# Approximate values from a learned model for possibly hypothetical materials

| Crystal | Space group | Method | Lowest free-carrier plasma energy [eV] |
|---|---|---|---|
| Hf$_{7}$Co$_{4}$Ni$_{8}$Ir | #65 | ML-r²SCAN | 2.05 |
| LaY$_{2}$Zr | #123 | ML-r²SCAN | 2.53 |